Approximate values: calculated results with some random noise added.

Entry for Ga on Al's site next to Si on Al's site in θ-Al2O3 (C2/m): approximate DFT (r2SCAN) metastable charge-state transition level (0/−) referenced to the VBM = about 4.69 eV.
For interstitial lithium at the interface of germanium grown on (110)-oriented silicon (1.59×10¹⁴ atoms/cm²), we find the approximate hybrid DFT (HSE06) segregation energy from bulk Ge to be about -0.05 eV.
What does approximate DFT (r2SCAN) give for the E$_{a}$ for diffusion of molybdenum-vacancy-assisted migration of molybdenum-site vanadium in Mo? about 4.65 eV.
If approximate DFT (r2SCAN) is used for Zn migration by the vacancy mechanism in Mo (Im-3m, bcc, on Mo's site, paired with a vacancy of Mo), the resulting E$_{a}$ for diffusion is 4.01 eV.
